Li<sub>2</sub>AgSiO<sub>4</sub> (C2/c), neutral Si-site vacancy, Si-rich limit | ML-r²SCAN | defect formation energy 11.66 eV
Ni2In2O7 (Fd-3m), neutral O vacancy, O-rich | ML-r²SCAN | defect formation energy 1.49 eV
Tb<sub>2</sub>Si<sub>2</sub>O<sub>7</sub> (C2/m), neutral O-site vacancy, O-rich limit | ML-r²SCAN | defect formation energy 6.07 eV
Rb<sub>2</sub>HfS<sub>3</sub> (Cmcm), neutral S-site vacancy, S-rich limit | ML-r2SCAN+rVV10 | defect formation energy 4.38 eV
MnSbO<sub>3</sub> (Pm-3m), neutral Mn-site vacancy, Mn-rich limit | ML-r²SCAN | defect formation energy 1.88 eV
Ni<sub>4</sub>TiGeO<sub>8</sub> (Immm), neutral O-site vacancy, O-rich limit | ML-r²SCAN | defect formation energy 4.40 eV
KSrP (Pnma), neutral Sr-site vacancy, Sr-rich limit | ML-r²SCAN | defect formation energy 3.95 eV
LaMn<sub>2</sub>Ir<sub>2</sub> (I4/mmm), neutral Mn-site vacancy, Mn-rich limit | ML-r²SCAN | defect formation energy 1.78 eV
ZnAl<sub>3</sub>ZrN<sub>5</sub> (P6<sub>3</sub>mc), neutral N-site vacancy, N-rich limit | ML-r²SCAN | defect formation energy 3.47 eV
Ra<sub>3</sub>LaAsTe<sub>2</sub>O (R3m), neutral O-site vacancy, O-rich limit | ML-r2SCAN+rVV10 | defect formation energy 6.33 eV
Ba<sub>2</sub>LaB<sub>3</sub>Ir<sub>9</sub>Au<sub>3</sub> (C2/m), neutral La-site vacancy, La-rich limit | ML-r²SCAN | defect formation energy 5.15 eV
BiAlO3 (R3c), neutral Bi vacancy, Bi-rich | ML-r²SCAN | defect formation energy 6.61 eV